Calculated results with some random noise added

| formula | symmetry | system | functional | result |
|---|---|---|---|---|
| monoclinic ZrO2 | P21/c | Y on Zr's site next to Y on Zr's site | approximate HSE06 | binding energy for Y_Zr¹⁻ + Y_Zr¹⁻ ⇌ (Y_Zr-Y_Zr)²⁻ (positive means attraction) -0.6 eV |
| Si (silicon) | - | substitutional Zn next to a Co interstitial (Zn_Si–Coᵢ) | approximate HSE06 | binding energy for p-type limit, E_F = E_v (positive means attraction) 0.74 eV |